Machine-learning estimates, not calculations

Compound; Functional; Remark; Work of separation [J/m²]
HfO2(001) (Pbca)/Y2Ge2O7(001) stack; ML-estimated r²SCAN+rVV10; -; 2.37
Y2Ge2O7(100)/K2PtCl6(111) stack; ML-estimated r²SCAN+rVV10; -; 0.53
β-Co(100)/Rb2CaH4(001) stack; ML-estimated r²SCAN+rVV10; this method failed a lab check: work of separation; 0.66
Zn2SnO4(001) [spinel (100)]/NaMgAs(001) stack; ML-estimated r²SCAN+rVV10; -; 1.32
Mo(110)/Bi2O3(010) interface; ML-estimated r²SCAN+rVV10; this method failed a lab check: a work of adhesion's change between two substrates; 1.52
MgTi2O5(110)/MgCN2(01-12) stack; ML-estimated r²SCAN+rVV10; -; 1.43
Cr2AlC(0001)/Bi2Ru2O7(111) stack; ML-estimated r²SCAN+rVV10; -; 3.61
CdP2(100)/CaTiO3(001) stack; ML-estimated r²SCAN+rVV10; -; 0.8